Properties predicted by machine learning for real and hypothetical materials

| compound | symmetry | case | functional | remark | result |
|---|---|---|---|---|---|
| Ba$_{2}$IRhO$_{6}$ | I4/mmm | - | ML-r2SCAN+U | - | ΔE$_{f}$ -1.78 eV per atom |
| rhenium | P6$_{3}$/mmc | isolated Sb impurity | ML-r2SCAN | - | solution enthalpy referenced to the pure solute element 1.67 eV |
| Bi$_{2}$Ge$_{2}$S$_{5}$ | P$\bar{3}$m1 | - | ML-r2SCAN | - | effective hole mass 0.57 mₑ |
| ordered SiTe$_{1.25}$Se$_{0.75}$ | I$\bar{4}$ | - | ML-HSE06 | without LO-TO splitting | highest optical phonon frequency at Γ 470 cm^-1 |